Estimates from a network trained on simulations for known or invented materials (not calculations):

formula & space group & system & theory & remark & result \\
\hline
amorphous Ge26Hf5S55Te14 & - & - & ML-r²SCAN+rVV10 & a learned potential made the glass & Young's modulus of elasticity 18.7 GPa \\
tetragonal GeMn$_4$Se$_5$ & I4/m & - & ML-r²SCAN, quasi-harmonic to first order & - & r²SCAN orientation-averaged coefficient of linear thermal expansion at 300 K 18.2 ×10⁻⁶ K⁻¹ \\
monoclinic GaSb$_3$O$_6$ & P2 & - & ML-r²SCAN+U & - & predicted energy band gap 2.89 eV \\
amorphous Al-Hf-La-Sr-O (cation ratio Al:Hf:La:Sr = 62:20:14:4) & - & - & ML-r²SCAN with HSE06's shift & a learned potential made the glass; this method failed a lab check & predicted Tauc band gap 5.98 eV \\
TaSi$_2$ contact to diamond(001) & - & - & ML-r²SCAN with HSE06 band edges & this method failed a lab check & Schottky barrier to the conduction band 4.23 eV \\
Ti$_2$Pd contact to H-terminated diamond(111) & - & - & ML-r²SCAN with HSE06 band edges & this method failed a lab check & Schottky barrier to the conduction band 4.55 eV \\
orthorhombic MgBe$_3$SiSn$_3$N$_8$ & Pmc2$_1$ & - & ML-r2SCAN & - & enthalpy of formation -0.65 eV atom⁻¹ \\
orthorhombic K$_2$B$_4$O$_5$(OH)$_4$ & Pbcn & - & ML-r2SCAN & - & electron band mass 0.57 m_0 \\
monoclinic Na$_2$LaPuSe$_4$ & P2/m & - & ML-r²SCAN+rVV10 & - & electron band mass 13.2 m_0 \\
monoclinic Ca$_2$Ta$_2$In$_2$MoO$_{12}$ & P2$_1$/m & (100) surface & ML-r²SCAN+U+rVV10 & - & surface energy 1.38 J m⁻² \\
β-Al0.75Ga1.25O3/β-AlIn0.5Ga0.5O3 on β-Al0.25Ga1.75O3(010) & - & - & an ML model of a dielectric-dependent hybrid + SOC & this method failed a lab check & valence-band offset (β-Al$_{0.75}$Ga$_{1.25}$O$_3$ minus β-AlIn$_{0.5}$Ga$_{0.5}$O$_3$) 0.05 eV \\
tetragonal SrMg$_3$SnP$_4$ & I4$_1$/a & - & ML-r2SCAN & - & electron band mass 0.54 m_0 \\
amorphous Al-Mg-Sc-Si-O (cation ratio Al:Mg:Sc:Si = 58:23:16:3) & - & - & ML-HSE06 & a learned potential made the glass & predicted E$_g$ including tail states 5.16 eV \\
interface of Ga$_{0.4375}$In$_{0.5625}$P with In$_{0.3125}$Al$_{0.5}$Ga$_{0.1875}$P (substrate: GaP(001)) & - & - & ML-HSE06 + SOC & this method failed a lab check & valence-band offset (In$_{0.5625}$Ga$_{0.4375}$P minus In$_{0.3125}$Al$_{0.5}$Ga$_{0.1875}$P) 0.36 eV \\
Ti(0001) deposited on SrO-terminated SrTiO$_3$(001) (cubic perovskite structure) & - & - & ML-r²SCAN+rVV10 & this method failed a lab check & interfacial cleavage energy 1.77 J m⁻² \\
tetragonal BaRa$_3$Ca$_4$As$_4$F$_4$ & P4/nmm & - & ML-HSE06 & - & high-frequency dielectric constant 5.64 \\
tetragonal HgGa$_2$SiAs$_4$ & I$\bar{4}$2m & (102) surface & ML-r2SCAN & - & ionisation energy 5.21 eV \\
rhombohedral germanium & R$\bar{3}$m & Al as a dilute alloying solute & ML-r²SCAN+rVV10 & - & ΔH$_{sol}$ (elemental solute reference) 0.40 eV \\
CsHgAsSe3 & P21/c & - & ML-r²SCAN+rVV10 & - & incompressibility 17.8 GPa \\
Nb$_3$Au$_2$ contact to GaN(10$\bar{1}$0) & - & - & ML-r²SCAN with HSE06 band edges & this method failed a lab check & Schottky barrier to the conduction band 0.78 eV \\
C2/m NbSb2(001) on P63/mmc SrIn2P2(0001) & - & - & ML-r²SCAN+rVV10 with HSE06 band edges & this method failed a lab check & Schottky barrier to the conduction band 0.91 eV \\
tetragonal MnGaN & P4/nmm & - & ML-PBEsol & - & electron-phonon resistivity at 300 K 34.5 uOhm cm \\
monoclinic Ba$_2$ErBiO$_6$ & C2/m & Zr incorporated on the Er sublattice & an ML model of the study of a defect (r²SCAN, against HSE06's band edges) & further charges may be stable & ΔE$_f$ of the defect at midgap under optimal growth conditions for its formation -0.41 eV \\
CaTl/Al$_2$O$_3$ interface & - & - & ML-r2SCAN & a learned potential made the glass & unrelaxed work of separation 2.13 J m⁻² \\